compound; symmetry; system; functional; surface energy [J/m2]
Sr8Am15YO32 (10-11) surface; R-3m; -; ML-r²SCAN; 1.0
Zr4Sc3Cu2Pt4Pb4 (310) surface; I-43m; -; ML-r²SCAN; 1.5
Pd6Sn5; C2/c; (021) surface; ML-r²SCAN; 1.0
Mg3NiSb20Au12 (112) surface; Pmm2; -; ML-r²SCAN; 0.5
NaPF6; Fm-3m; (111) surface; ML-r²SCAN; 0.2
Cs7Ag7O12(O2)2 (01-1) surface; P-1; -; ML-r2SCAN+U; 0.2
RbBa2Ta3O10 (111) surface; P4/mmm; -; ML-r2SCAN+rVV10; 1.1
SrMgIn2O5; Cmcm; (100) surface; ML-r²SCAN; 1.3